Surrogate-model predictions

Nb₄O₅ (100) with a TaB (010) overlayer was studied in ML-r2SCAN+rVV10, where its separation work equals 5.09 J/m2.

ZrTe₃ (001) with a Zr (101̄1) overlayer was studied in ML-r2SCAN+rVV10, where its separation work equals 2.18 J/m2.

Cr₃C₂ (100) with an YGe (111) overlayer was studied in ML-r2SCAN+rVV10, where its separation work equals 3.17 J/m2.

AlP (110) with a LaMg₃ (100) overlayer was studied in ML-r2SCAN+rVV10 (remark: this method failed a lab check: work of separation), where its separation work equals 1.5 J/m2.

Pt₃Te₄ (0001) with a CuAu₃ (110) overlayer was studied in ML-r2SCAN+rVV10, where its separation work equals 1.22 J/m2.

Within ML-r2SCAN+rVV10, Imma BaAg2(011) on Pm-3m Ni3Si(100) is found to have a separation work of 2.39 J/m2.

Sc₅Si₃ (0001) with an YSe (100) overlayer was studied in ML-r2SCAN+rVV10, where its separation work equals 1.51 J/m2.

TbMg (100) with an Ir₄Si₅ (001) overlayer was studied in ML-r2SCAN+rVV10, where its separation work equals 3.61 J/m2.